KTa4PtW2 in P4/mmm, (110) surface by ML-r2SCAN -> work function 3.5 eV
CdMnCrS4 in Imma, (011) surface plane by ML-r2SCAN -> work function 4.7 eV